Surrogate-model predictions

Crystal; Functional; Remark; Result
tetragonal SrGa4(101)/cubic PbSe(111); estimated r²SCAN+rVV10; this method failed a lab check: work of separation; work of interfacial separation 1 J m⁻²
fcc Au(100)/orthorhombic Mo2C(111); estimated r²SCAN+rVV10; -; work of interfacial separation 3.2 J m⁻²
hexagonal PbI2(0001)/cubic AlAs(100); estimated r²SCAN+rVV10; -; work of interfacial separation 0.3 J m⁻²
Cmcm ScGe(001) on I4/mmm NbGa3(112); estimated r²SCAN+rVV10; -; work of interfacial separation 2.2 J m⁻²
Ce(111) on top of Ti-terminated Ti5Si3(0001); estimated r²SCAN+rVV10; this method has passed no lab check, and failed one on pairs that react; work of separation (WoS) 2.7 J m⁻²
Pm-3m MgPd(110) on P-3m1 ZrS2(0001); estimated r²SCAN+rVV10; this method failed a lab check: work of separation; work of interfacial separation 1.2 J m⁻²
perovskite CaSnO3(001)/cubic CdTe(110); estimated r²SCAN+rVV10; -; work of interfacial separation 0.6 J m⁻²
tetragonal AgInS2(110)/cubic Rb2O(110); estimated r²SCAN+rVV10; -; work of interfacial separation 1.2 J m⁻²
tetragonal Y2BiO2(101)/cubic Laves phase ScNi2(110); estimated r²SCAN+rVV10; -; work of interfacial separation 2.3 J m⁻²
CsCl-type PrCd(110)/cubic TiN(100); estimated r²SCAN+rVV10; -; work of interfacial separation 1.5 J m⁻²
fcc Ac(111)/α-Ta(100); estimated r²SCAN+rVV10; -; work of interfacial separation 2.5 J m⁻²
monoclinic CuAl(001)/tetragonal CoGa3(100); estimated r²SCAN+rVV10; -; work of interfacial separation 2.7 J m⁻²
tetragonal MnPd(110)/orthorhombic GeSe(001); estimated r²SCAN+rVV10; this method failed a lab check: work of separation; work of interfacial separation 1.5 J m⁻²
bcc Mo(110)/hexagonal Pd2Si(10-10); estimated r²SCAN+rVV10; -; work of interfacial separation 4.2 J m⁻²
hexagonal Ti2InN(0001)/tetragonal ZnCN2(110); estimated r²SCAN+rVV10; this method failed a lab check: work of separation; work of interfacial separation 2.3 J m⁻²
Re(0001) on top of LaAlO3(10−10); estimated r²SCAN+rVV10; this method failed a lab check: a work of adhesion's change between two substrates; work of separation (WoS) 1.2 J m⁻²
hexagonal Cr2AlC(0001)/zircon-type TbVO4(100); estimated r²SCAN+rVV10; this method failed a lab check: work of separation; work of interfacial separation 1.9 J m⁻²
orthorhombic IrSi(010)/tetragonal Sr2ZnN2(110); estimated r²SCAN+rVV10; this method failed a lab check: work of separation; work of interfacial separation 2.2 J m⁻²
cubic Nb3Sn(110)/orthorhombic Cu2SnTe3(010); estimated r²SCAN+rVV10; -; work of interfacial separation 2.6 J m⁻²
orthorhombic Pd2B(110)/L21 Co2FeAl(100); estimated r²SCAN+rVV10; -; work of interfacial separation 3.4 J m⁻²
cubic PbSe(100)/half-Heusler YNiSb(100); estimated r²SCAN+rVV10; -; work of interfacial separation 1.7 J m⁻²
hexagonal ScB2(10-11)/cubic InSb(110); estimated r²SCAN+rVV10; this method failed a lab check: work of separation; work of interfacial separation 1.4 J m⁻²
orthorhombic Ti6Ge5(011)/rhombohedral Ni3S2(21-31); estimated r²SCAN+rVV10; -; work of interfacial separation 2.9 J m⁻²
P63/mmc Pt2B(0001) on R-3 CaPtF6(11-20); estimated r²SCAN+rVV10; this method failed a lab check: work of separation; work of interfacial separation 0.9 J m⁻²